At the ML-r2SCAN with hybrid band edges level, the GaN/amorphous Lu₀.₈Al₀.₂O₁.₂₉N₀.₁₄ interface (remark: a learned potential made the glass; this method failed a lab check) shows a CBM of Lu₀.₈Al₀.₂O₁.₂₉N₀.₁₄ relative to GaN of 1.4 eV.
At the ML-r2SCAN with hybrid band edges level, the 4H-SiC/amorphous Si₀.₇Ta₀.₃O₂.₁₅ interface (remark: a learned potential made the glass; this method failed a lab check) shows a CBM of Si₀.₇Ta₀.₃O₂.₁₅ relative to 4H-SiC of 1.5 eV.
According to ML-r2SCAN with hybrid band edges, amorphous La2Si2O7 on InP (remark: a learned potential made the glass; this method failed a lab check) has a CBM of La₂Si₂O₇ relative to InP of 3.3 eV.
According to ML-r2SCAN with hybrid band edges, the GaN/amorphous Al₀.₉Tb₀.₁O₁.₅ interface (remark: a learned potential made the glass; this method failed a lab check; 4f levels left out) has a CBM of Al₀.₉Tb₀.₁O₁.₅ relative to GaN of 2.5 eV.
At the ML-r2SCAN with hybrid band edges level, the Si/amorphous Ge₀.₆Mg₀.₄O₁.₆ interface (remark: a learned potential made the glass; this method failed a lab check) shows a CBM of Ge₀.₆Mg₀.₄O₁.₆ relative to Si of 0.6 eV.
According to ML-r2SCAN with hybrid band edges, the 1L-MoSe₂/amorphous Al₀.₈Hf₀.₂S₁.₆ interface (remark: a learned potential made the glass; this method failed a lab check) has a CBM of Al₀.₈Hf₀.₂S₁.₆ relative to MoSe₂ of 1.1 eV.
According to ML-r2SCAN with hybrid band edges, the Si/amorphous Al₂Zn₂O₅ interface (remark: a learned potential made the glass; this method failed a lab check) has a CBM of Al₂Zn₂O₅ relative to Si of 0.3 eV.
At the ML-r2SCAN with hybrid band edges level, amorphous LaGaO3 on 4H-SiC (remark: a learned potential made the glass; this method failed a lab check) shows a CBM of LaGaO₃ relative to 4H-SiC of 0.0 eV.